Estimated by a model fitted to DFT

Crystal, Symmetry, System, Functional, Binding energy for neutral pair from neutral constituents (energy cost of separating the pair) [eV]
InGaZnO4 (indium gallium zinc oxide), No. 10, "Ti–Cr complex (Ti_Zn–Cr_i), an ordered alloy", ML-estimated DFT-HSE06, 0.24